Approximate values from a learned model for known or invented materials (not calculations)

We ran ML-r²SCAN+U on Au2 Ba4 Mn2 O17 P4 [P1] and found that its energy separation to the next conduction band of the same spin is 0.56 eV.
We ran ML-r²SCAN+rVV10 on Na2 Sc2 Se6 U1 [C2/m] and found that its energy separation to the next conduction band of the same spin is 0.06 eV.
We ran ML-r²SCAN+U on Cr3 O14 Sc2 Sr1 V2 [P2₁/c] and found that its energy separation to the next conduction band of the same spin is 0.01 eV.
We ran ML-r²SCAN+U on Ca1 Fe1 O4 Sc1 [Pmc2₁] and found that its energy separation to the next conduction band of the same spin is 0.00 eV.